Machine-learning estimates for real and hypothetical materials

At the ML-r²SCAN level, Ca2SnO4 (space group Pbam) shows an ionic contribution to the dielectric constant of 8.
At the ML-r²SCAN level, AlGePo (space group #166) shows an ionic contribution to the dielectric constant of 1.2.
At the ML-r²SCAN level, CaO2 (space group I4/mmm) shows an ionic contribution to the dielectric constant of 8.
According to ML-r²SCAN+U and HSE06, MgSrO2 (space group #62) has an ionic contribution to the dielectric constant of 8.
According to ML-r²SCAN, PoOF2 (space group P21) has an ionic contribution to the dielectric constant of 16.
According to ML-PBEsol+U, NiMgAs2O7 (space group #5) has an ionic contribution to the dielectric constant of 6.
At the ML-r²SCAN and r²SCAN+rVV10 level, Sn3Sr6Te6Se4S2 (space group #5) shows an ionic contribution to the dielectric constant of 7.
At the ML-r²SCAN and r²SCAN+rVV10 level, silicon ditelluride (space group #14) shows an ionic contribution to the dielectric constant of 1.2.
According to ML-r²SCAN and r²SCAN+rVV10, AgYSrTe2S (space group #63) has an ionic contribution to the dielectric constant of 8.
At the ML-r²SCAN level, CsLa2N15 (space group #13) shows an ionic contribution to the dielectric constant of 5.
According to ML-r²SCAN, HgBaB2O5 (space group #14) has an ionic contribution to the dielectric constant of 6.
According to ML-r²SCAN, LiNdS2O8 (space group #2) has an ionic contribution to the dielectric constant of 5.
According to ML-r²SCAN and r²SCAN+rVV10, Li6O2ZrF6 (space group #15) has an ionic contribution to the dielectric constant of 7.
At the ML-r²SCAN+U and HSE06 level, CoRb2F6 (space group #225) shows an ionic contribution to the dielectric constant of 2.3.
At the ML-r²SCAN level, CaAgRhF6 (space group P42nm) shows an ionic contribution to the dielectric constant of 3.2.
According to ML-r²SCAN, Li3Y2N3 (space group P63mc) has an ionic contribution to the dielectric constant of 20.
According to ML-r²SCAN, barium carbonate (space group #62) has an ionic contribution to the dielectric constant of 5.
At the ML-r²SCAN+U and HSE06 level, Zn2MnS2O8 (space group #14) shows an ionic contribution to the dielectric constant of 5.
According to ML-r²SCAN and r²SCAN+rVV10, MgCs6Te4 (space group #186) has an ionic contribution to the dielectric constant of 3.1.
At the ML-r²SCAN level, Sr5Te3O14 (space group Cmce) shows an ionic contribution to the dielectric constant of 16.
At the ML-r²SCAN level, WTmO4Br (space group #65) shows an ionic contribution to the dielectric constant of 6.
At the ML-r²SCAN level, KLiSeS (space group #9) shows an ionic contribution to the dielectric constant of 3.5.
At the ML-r²SCAN and HSE06 level, RhNiIO6 (space group #163) shows an ionic contribution to the dielectric constant of 5.
At the ML-r²SCAN and r²SCAN+rVV10 level, VCsGeP2S9 (space group #1) shows an ionic contribution to the dielectric constant of 3.5.
At the ML-r²SCAN level, Y2CaPN4F (space group #140) shows an ionic contribution to the dielectric constant of 16.
At the ML-r²SCAN level, MoFeCsO5 (space group #62) shows an ionic contribution to the dielectric constant of 5.
At the ML-r²SCAN level, InSc2N3 (space group #139) shows an ionic contribution to the dielectric constant of 41.
According to ML-r²SCAN, Au3MnO3 (space group R3c) has an ionic contribution to the dielectric constant of 2.8.
According to ML-r²SCAN+U and HSE06, silver iron oxide (space group #194) has an ionic contribution to the dielectric constant of 7.
At the ML-r²SCAN and r²SCAN+rVV10 level, K4Zn6SiSnP8 (space group #2) shows an ionic contribution to the dielectric constant of 6.
According to ML-r²SCAN+U and HSE06, Ca2Sr2BaF10 (space group #166) has an ionic contribution to the dielectric constant of 6.
At the ML-r²SCAN and HSE06 level, Co3AlMn2S8 (space group #166) shows an ionic contribution to the dielectric constant of 1.7.